{"formula": "TlAlSeOF₆", "sg": "C2/m", "case": "(001) surface", "xc": "ML-r2SCAN", "ionisation energy [eV]": 6.88}
{"formula": "tetragonal SrZnF₄(001)/cubic Cu₃NbS₄(100) interface", "xc": "ML-r²SCAN+rVV10", "remark": "this method failed a lab check", "ideal work of separation [J/m²]": 0.61}
{"formula": "melt-quenched amorphous B₇₇O₉Si₁₄ (2.063 g/cm3)", "xc": "ML-r²SCAN+rVV10", "remark": "a learned potential made the glass", "ΔE_form [eV per atom]": -0.02}
{"formula": "CoAl(110) on HfC(001) (rock salt structure)", "xc": "ML-r²SCAN+rVV10", "remark": "this method failed a lab check", "ideal work of separation [J/m²]": 2.64}